Machine-learning estimates, not calculations

Within surrogate r2SCAN+rVV10, Be(0001) on TiO2-ended BaTiO3(001) (cubic perovskite structure) (remark: this method failed a lab check: a work of adhesion's change between two substrates) is found to have a reversible work per unit area to separate the interface into two free surfaces of 1.31 J m-2.
Within surrogate r2SCAN+rVV10, P42/mnm IrO2(101) on P-3m1 TiS2(0001) (remark: this method failed a lab check: work of separation) is found to have a work per unit area to separate the interface into two free surfaces of 0.41 J m-2.
cubic Na(110) on top of rhombohedral MoB2(10-11) was studied in surrogate r2SCAN+rVV10, where its work per unit area to separate the interface into two free surfaces equals 1.79 J m-2.
R32 Ni3S2(10-11) on I4/mcm CuAl2(110) was studied in surrogate r2SCAN+rVV10, where its work per unit area to separate the interface into two free surfaces equals 1.8 J m-2.
Within surrogate r2SCAN+rVV10, tetragonal Nb5Se4(110) on top of tetragonal MnPd(110) is found to have a work per unit area to separate the interface into two free surfaces of 1.77 J m-2.
Within surrogate r2SCAN+rVV10, Fd-3m YPt2(100) on Pm-3m CoAl(110) is found to have a work per unit area to separate the interface into two free surfaces of 3.26 J m-2.
Within surrogate r2SCAN+rVV10, orthorhombic CsS(011) on top of rhombohedral RbIO3(11-20) is found to have a work per unit area to separate the interface into two free surfaces of 0.28 J m-2.
Within surrogate r2SCAN+rVV10, cubic Fe(110) on top of cubic NbIr3(111) is found to have a work per unit area to separate the interface into two free surfaces of 5.3 J m-2.
hexagonal PdTe(0001) on top of rhombohedral Bi2Te2S(0001) was studied in surrogate r2SCAN+rVV10 (remark: this method failed a lab check: work of separation), where its work per unit area to separate the interface into two free surfaces equals 0.84 J m-2.
P-62m CaAgAs(10-10) on R-3m Cs2O(0001) was studied in surrogate r2SCAN+rVV10, where its work per unit area to separate the interface into two free surfaces equals 0.47 J m-2.
a La(001) coating on TaN-ended TaN(0001) (ε-TaN type) was studied in surrogate r2SCAN+rVV10 (remark: this method has passed no lab check, and failed one on pairs that react), where its reversible work per unit area to separate the interface into two free surfaces equals 3.44 J m-2.
Pm-3m SrMg(110) on F-43m AlSb(110) was studied in surrogate r2SCAN+rVV10 (remark: this method failed a lab check: work of separation), where its work per unit area to separate the interface into two free surfaces equals 1.5 J m-2.
P4/mmm MnPt(110) on Pnma Co2Si(100) was studied in surrogate r2SCAN+rVV10, where its work per unit area to separate the interface into two free surfaces equals 4.27 J m-2.
Within surrogate r2SCAN+rVV10, cubic Sc4C3(110) on top of trigonal Ba3MgNb2O9(11-20) is found to have a work per unit area to separate the interface into two free surfaces of 1.99 J m-2.
Within surrogate r2SCAN+rVV10, a Ru(0001) coating on orthorhombic perovskite-type LaInO3(001) (remark: this method failed a lab check: a work of adhesion's change between two substrates) is found to have a reversible work per unit area to separate the interface into two free surfaces of 2.05 J m-2.
Within surrogate r2SCAN+rVV10, F-43m GaP(110) on Pnma La2TiO5(100) is found to have a work per unit area to separate the interface into two free surfaces of 1.7 J m-2.